crystal  theory  remark  work of separation [J/m²]
bcc W (100)/B2 YAg (110) interface, fit 4  ML-r²SCAN+rVV10  this method failed a lab check  3.4
tetragonal NbPd3 (112)/orthorhombic Ca2SiO4 (100) interface  ML-r²SCAN+rVV10  this method failed a lab check  1.2
P21/c GeS2(001) on Fm-3m CaO(100)  ML-r²SCAN+rVV10  this method failed a lab check  0.3
fcc Cu (100)/tetragonal ZrO2 (101) interface  ML-r²SCAN+rVV10  this method failed a lab check  1.1
tetragonal Ba3SiO5 (001)/tetragonal GeO2 (100) interface  ML-r²SCAN+rVV10  this method failed a lab check  1.3
cubic HfN (100)/cubic RuAl (110) interface, fit 2  ML-r²SCAN+rVV10  this method failed a lab check  3.4
rhombohedral Y2C (10-14)/rhombohedral Bi2Se3 (0001) interface  ML-r²SCAN+rVV10  this method failed a lab check  2.0
tetragonal ZrO2 (100)/fcc Cu (111) interface, fit 2  ML-r²SCAN+rVV10  this method failed a lab check  1.3